Machine-learning estimates, not calculations

crystal, space group, system, theory, remark, result
Ge, Fd-3m, "Fe migration by the vacancy mechanism, diamond-cubic, on Ge's site, paired with a vacancy of Ge, charge +1", surrogate DFT-HSE06, -, migration barrier 1.06 eV
monoclinic gallium oxide, -, Vac_O-Mo_Ga, ML-DFT-HSE06, shallow levels aren't counted, transition level below conduction band (+5/+4) 3.45 eV
4H-silicon carbide, -, K_i-As_Si, ML-DFT-HSE06, -, binding energy (positive if they attract) (As_Si(+1) + K_i(+1) + 2 e⁻ → As_Si–K_i(0)) 0.27 eV
baddeleyite-type hafnium oxide, -, N_i-Lu_Hf, ML-estimated DFT-HSE06, -, binding energy (positive if they attract) (between neutral defects) 2.58 eV
cubic diamond (carbon), -, C_i-Bi_C, surrogate DFT-HSE06, shallow levels aren't counted, transition level below conduction band (-1/-2) 0.11 eV
α-quartz SiO2, P3221, As on Si's site next to Br on O's site, surrogate DFT-HSE06, shallow levels aren't counted, transition level above valence band (+2/0) 2.47 eV
corundum (alumina), -, Sn_Al-C_Al, estimated DFT-HSE06, shallow levels aren't counted, transition level above valence band (0/-2) 5.32 eV
gallium nitride, -, K_i-O_N, estimated DFT-HSE06, shallow levels aren't counted, transition level below conduction band (+2/0) 0.16 eV
indium phosphide, -, Ta_In-Ga_P, surrogate DFT-HSE06, shallow levels aren't counted, transition level above valence band (+1/0) 0.51 eV
Si2N2O, Cmc21, Re on Si's site next to interstitial Mn, ML-estimated DFT-HSE06, shallow levels aren't counted, transition level above valence band (-1/-2) 5.91 eV
Cu2O, Pn-3m, "La migration by the interstitial mechanism, cuprite, charge +3", estimated DFT-HSE06, -, migration barrier 0.84 eV
hexagonal lanthanum oxide, -, Sc_La-Mn_La, ML-estimated DFT-HSE06, shallow levels aren't counted, transition level below conduction band (+1/0) 3.69 eV